Learned estimates of DFT results (not first-principles results)

KCeNiS3(111) surface [No. 63]
functional: ML-r2SCAN meta-GGA
H adsorption energy (r2SCAN): -0.28 eV

Nd2Sc3MnGa3Te9 [Cm], Nd migration by the vacancy mechanism, path: the easiest
functional: ML-HSE06 on a learned potential's paths
migration energy barrier: 1.96 eV

Ba0.5Pb0.5Zr0.5Sn0.5O3/LaLuO3 interface, (001) orientation, at the in-plane lattice constant of SrTiO3
functional: an ML model of a dielectric-dependent hybrid + SOC
remark: this method failed a lab check
CBM of LaLuO3 relative to Ba0.5Pb0.5Zr0.5Sn0.5O3: 2.66 eV

In0.6875Al0.3125As0.5625Sb0.4375/In0.625Al0.375P on InP(001)
functional: ML-HSE06 + SOC
remark: this method failed a lab check
CBM of In0.625Al0.375P relative to In0.6875Al0.3125As0.5625Sb0.4375: 0.29 eV

Sn3Al2S6(22-1) surface [No. 15], from the bulk band edges
functional: ML-HSE06 hybrid DFT
VBM depth below vacuum: 5.65 eV

Ga8Bi3P5 [No. 1]
functional: ML-r²SCAN+rVV10
incompressibility: 67 GPa

β-(Al0.375Ga0.625)2O3/β-(Al0.75Ga0.25)2O3 interface, (010) orientation, at the in-plane lattice constant of β-Ga2O3
functional: an ML model of a dielectric-dependent hybrid + SOC
remark: this method failed a lab check
CBM of β-Al1.5Ga0.5O3 relative to β-Al0.75Ga1.25O3: 0.69 eV

KAlWSi2C5 [No. 156]
functional: ML-r²SCAN+rVV10
incompressibility: 131 GPa

TlSnPO6 [P312]
functional: ML-r²SCAN+rVV10
heat of formation: -1.71 eV/atom

Sr4P2AtH5 [No. 33]
functional: ML-r²SCAN+rVV10
incompressibility: 30.4 GPa

Tl(0001) on a Si-terminated caesium chloride-structured RuSi(111) substrate
functional: ML-r²SCAN+rVV10
remark: this method failed a lab check
work of separation: 1.47 J/m²

amorphous Si28Ta65Se7
functional: ML-r²SCAN+rVV10
remark: a learned potential made the glass
formation energy E_f: -0.29 eV/atom